A fitted model's guesses for real and hypothetical materials (not first-principles results)

compound & space group & case & method & remark & E$_f$(q = +1, E$_F$ = E$_{VBM}$) [eV] \\
\hline
La3CuSnSe7 & P63 & Ca on Cu's site, in the growth that favours it most & ML-r2SCAN+rVV10 with HSE06 band edges & further charges may be stable & 0.16 \\
hexagonal Ba$_3$S$_2$O$_9$ & P6$_3$/mmc, no. 194 & La$_{Ba}$, in the growth that favours it most & ML-r2SCAN with HSE06 band edges & further charges may be stable & -2.66 \\
rhombohedral GaAlSb$_2$ & R3m, no. 160 & Sb$_{i}$, in the growth that favours it most & ML-r2SCAN+rVV10 with HSE06 band edges & further charges may be stable & 3.03 \\
Ge2SnSb3 & C2/m & Co on Sb's site, in the growth that favours it most & ML-r2SCAN+rVV10 with HSE06 band edges & further charges may be stable & 2.55 \\
orthorhombic Lu$_2$WO$_6$ & P2$_1$2$_1$2$_1$, no. 19 & H$_{i}$, in the growth that favours it most & ML-r2SCAN with HSE06 band edges & further charges may be stable & -2.49 \\
AgAsF6 & R-3 & interstitial F, in the growth that favours it most & ML-r2SCAN with HSE06 band edges & further charges may be stable & 1.02 \\
Cu2CdGeO2S2 & C2 & As on Ge's site, in the growth that favours it most & ML-r2SCAN with HSE06 band edges & further charges may be stable & 0.80 \\
orthorhombic CaBa$_2$S$_3$ & Imm2, no. 44 & Gd$_{Ba}$, in the growth that favours it most & ML-r2SCAN with HSE06 band edges & further charges may be stable & -2.58 \\
orthorhombic Sc$_2$TiO$_5$ & Pnma, no. 62 & O$_{i}$, in the growth that favours it most & ML-r2SCAN with HSE06 band edges & further charges may be stable & 1.32 \\
tetragonal AgZn$_2$AlS$_4$ & I$\bar{4}$2m, no. 121 & Ba$_{Ag}$, in the growth that favours it most & ML-r2SCAN with HSE06 band edges & further charges may be stable & 0.81 \\
Na2CdGeTe2S2 & C2 & Ge vacancy, in the growth that favours it most & ML-r2SCAN with HSE06 band edges & further charges may be stable & 1.30 \\
K4ThSe4O16 & C2/c & F on O's site, in the growth that favours it most & ML-r2SCAN with HSE06 band edges & further charges may be stable & -1.47 \\
tetragonal BaCa$_3$Mg$_2$Cr$_2$Te$_9$ & I$\bar{4}$, no. 82 & Ca$_{Te}$, in the growth that favours it most & ML-r2SCAN+rVV10 with HSE06 band edges & further charges may be stable & 1.79 \\
monoclinic GaAl$_3$N$_4$ & Pm, no. 6 & Co$_{Ga}$, in the growth that favours it most & ML-r2SCAN with HSE06 band edges & further charges may be stable & 1.34 \\
wurtzite-stannite CZSiS & - & P$_{Si}$, in the growth that favours it most & ML-r2SCAN with HSE06 band edges & further charges may be stable & 0.28 \\
barium nickelate & #194 & substitutional Mn on the Ba site, in the growth regime where the defect forms most readily & ML-r2SCAN with HSE06 band edges & further charges may be stable & 1.20 \\
trigonal YCu$_3$O$_6$ & P31m, no. 157 & V$_{Y}$, in the growth that favours it most & ML-r2SCAN with HSE06 band edges & further charges may be stable & 4.33 \\
rhombohedral Sr$_2$O(CN$_2$) & R$\bar{3}$m, no. 166 & Tm$_{Sr}$, in the growth that favours it most & ML-r2SCAN with HSE06 band edges & further charges may be stable & -2.42 \\
tetragonal KTcO$_4$ (potassium tetraoxotechnetate(VII)) & I4$_1$/a, no. 88 & H$_{i}$, in the growth that favours it most & ML-r2SCAN with HSE06 band edges & further charges may be stable & -2.00 \\
monoclinic Ag$_2$HgGeTe$_2$S$_2$ & C2, no. 5 & F$_{S}$, in the growth that favours it most & ML-r2SCAN+rVV10 with HSE06 band edges & further charges may be stable & 0.30 \\
triclinic ZnIn$_2$SO$_3$ & P1, no. 1 & F$_{S}$, in the growth that favours it most & ML-r2SCAN+rVV10 with HSE06 band edges & further charges may be stable & -1.47 \\
hexagonal MgTe (magnesium telluride) & P6$_3$/mmc, no. 194 & F$_{Te}$, in the growth that favours it most & ML-r2SCAN+rVV10 with HSE06 band edges & further charges may be stable & 0.08 \\
orthorhombic CoGeTe & Pbca, no. 61 & F$_{Te}$, in the growth that favours it most & ML-r2SCAN with HSE06 band edges & further charges may be stable & 1.98 \\
cubic Bi$_{12}$TiSe$_{20}$ & I23, no. 197 & H$_{i}$, in the growth that favours it most & ML-r2SCAN with HSE06 band edges & further charges may be stable & 0.20 \\
monoclinic Cu$_2$CdSiTeSe$_3$ & Cm, no. 8 & H$_{i}$, in the growth that favours it most & ML-r2SCAN with HSE06 band edges & further charges may be stable & 1.18 \\
monoclinic Sb$_2$Se$_3$ (antimony(III) selenide) & C2/m, no. 12 & Br$_{Se}$, in the growth that favours it most & ML-r2SCAN+rVV10 with HSE06 band edges & further charges may be stable & -0.07 \\
BiGaIr2Se6 & No. 11 & silicon atom occupying a gallium lattice site (SiGa), in the growth regime where the defect forms most readily & ML-r2SCAN with HSE06 band edges & further charges may be stable & 0.00 \\
Ag2CdZn3Ga2Te8 & P1 & Si on Ga's site, in the growth that favours it most & ML-r2SCAN with HSE06 band edges & further charges may be stable & -0.14 \\
cubic La$_2$Zr$_2$O$_7$ (lanthanum zirconium oxide) & Fd$\bar{3}$m, no. 227 & Dy$_{La}$, in the growth that favours it most & ML-r2SCAN with HSE06 band edges & further charges may be stable & -0.40 \\
Ag2Ga2TeSe3 & C2 & N on Se's site, in the growth that favours it most & ML-r2SCAN+rVV10 with HSE06 band edges & further charges may be stable & 3.78 \\
hexagonal SrAs & P$\bar{6}$2m, no. 189 & O$_{As}$, in the growth that favours it most & ML-r2SCAN+rVV10 with HSE06 band edges & further charges may be stable & 2.03 \\
Sr2GaGeN & P21/m & Si on Ga's site, in the growth that favours it most & ML-r2SCAN with HSE06 band edges & further charges may be stable & 0.88 \\